Estimates, from a fitted model

Columns: ML-estimated coefficient of linear thermal expansion [10⁻⁶/K]; ML-estimated bulk modulus K [GPa]; ML-estimated volume per atom [Å³/atom]
RhCrSbO6 = 5.7 215 10.57
Sc6AlSiC4 = 9.2 125 14.92
Sc6Mo8O33 = 8.7 28.9 17.11
GdGe6Hf6 = 9.3 136 19.08
YSe4P = 12.2 34.3 26.4
KGa(SO4)2 = 19.1 33.2 13.01
FeZnNiCr = 15.4 155 12.19
Lu2Zr2O7 = 9.0 171 12.80
Mn1.8GePd1.2 = 15.0 107 14.57
La2Zn3Ge5.98As0.02 = 14.9 82 20.3
La2Cl5 = 21.2 36.5 27.3
NbLiSe2O7 = 18.2 38.6 13.43
CuAg2O2 = 7.1 95 13.79
Ir0.9Rh0.1 = 6.7 339 14.06
Hf0.5Ce0.5O2 = 7.9 199 12.65
hexagonal In0.5Lu0.5MnO3 (P6_3cm) = 8.2 172 11.93